amorphous Ca71Al11Si9Hf9 oxynitride with 11% N | ML-r2SCAN with HSE06's shift (remark: a learned potential made the glass; this method failed a lab check) | estimated Tauc optical gap 4.21 eV
cubic PbTe (110)/cubic CdS (111)B heterojunction, fit 2 | ML-r2SCAN+rVV10 with HSE06 band edges | VBO (PbTe relative to CdS) 1.15 eV
Be (0001)/SrMoO₃ (110) | ML-r2SCAN+rVV10 (remark: this method failed a lab check) | ideal work of separation 1.94 J/m^2
Ag (001)/Li₂O (111) | ML-r2SCAN+rVV10 with HSE06 band edges | barrier height Φ_Bn 4.77 eV
BeF₂ (C2/m) | ML-DFT (r2SCAN) | hole effective mass m_h* 8.2 m0
Ta₃GaCo₃Cu₁₅As₈ (Imm2) | ML-DFT (r2SCAN) | estimated E_g 0.00 eV
monoclinic Y₂GeO₅ (201̄)/B20 PdGa (110) | ML-r2SCAN+rVV10 (remark: this method failed a lab check) | ideal work of separation 1.15 J/m^2
Rh15Sn4 (I-43d) | ML-DFT (r2SCAN) | ρ(300 K) 96 μΩ cm
SbPdAl2 (P4/mmm), (101) surface | ML-DFT (r2SCAN) | E_vac − E_F 4.47 eV
Rb₃(O₂)I (P4/mmm) | ML-HSEsol | formation enthalpy -1.21 eV atom⁻¹
cubic BP (111)A/orthorhombic P (010) | ML-r2SCAN+rVV10 (remark: this method failed a lab check) | ideal work of separation 1.24 J/m^2
Zn₃Ga₂Te₆ (C2) | ML-hybrid DFT (HSE06) | estimated E_g 1.76 eV
68.2Ta₂O₅·13.6Al₂O₃·18.2WO₃ glass | ML-r2SCAN+rVV10 (remark: a learned potential made the glass) | mass density (ρ) 6.76 g/cm³
TiScPN3 (P3m1) | ML-DFT (r2SCAN) | shear modulus 118 GPa
Ta10Co5O24 (Ima2) | ML-r2SCAN, quasi-harmonic to first order | r2SCAN-calculated average linear thermal expansivity at room temperature 4.5 10⁻⁶/K
Y₂CoRhAl₄ (Amm2) | ML-DFT (r2SCAN) | estimated E_g 0.00 eV